Output of a DFT surrogate for possibly hypothetical materials (not simulated directly)

compound, symmetry, case, functional, remark, result
β-(In0.25Ga0.75)2O3/β-Ga2O3 interface (substrate: β-In0.25Ga1.75O3(−201)), -, -, an ML model of a dielectric-dependent hybrid + spin-orbit coupling, this method failed a lab check, hole barrier from the first layer into the second 0.2 eV
BiTe2Br4, P-1, (21-4) face, ML-r2SCAN+rVV10, -, ionization energy 6.7 eV
1L SnO supported on Hf (0001), -, -, ML-r2SCAN+rVV10 with HSE06 band edges, this method failed a lab check, electron barrier 1.6 eV
hafnium carbide, Fm-3m, -, ML-r²SCAN, -, bulk modulus 250 GPa
La3Y2Ga10Ir6, I4/mmm, -, ML-r²SCAN, -, estimated band gap 0.0 eV
Rb2Sb2OF10, P3m1, (11-20) face, ML-r2SCAN+rVV10, -, ionization energy 9.2 eV
Pr4Tm2WO12, P-42m, "interchange of one Pr atom and one W atom, charge: 0", ML-r²SCAN, -, energy to exchange two nearby atoms 2.8 eV
"crystalline IrY in contact with ZrO2, with 7 O/nm² at the interface", -, -, ML-r²SCAN, a learned potential made the glass; this method failed a lab check, effective work function 3.7 eV
Ca8Y6As3S10, Imm2, -, ML-r²SCAN, -, bulk modulus 71 GPa
RbRaScWO6, F-43m, (100) face, ML-r²SCAN, -, surface energy 1.0 J/m2
Na3ScF6, P21/c, S on F's site, ML-r2SCAN with HSE06 band edges, further charges may be stable, transition level above valence band (0/-1) 5.0 eV
C28H24FeN6O8, P-1, -, ML-HSE06, -, estimated band gap 2.1 eV
"NaBr (110) (Fm-3m) on Si (110) (Fd-3m), lattice match 4", -, -, ML-r2SCAN+rVV10 with HSE06 band edges, -, valence offset (film less substrate) -3.3 eV
Zr2AuIn, P4/mmm, -, ML-r²SCAN, -, bulk modulus 118 GPa
Pt3Mg in contact with SiO2, -, -, ML-r²SCAN, a learned potential made the glass; this method failed a lab check, effective work function 4.1 eV
Sm7GaO12, C2/c, -, ML-r²SCAN, -, hole mass 6 m_e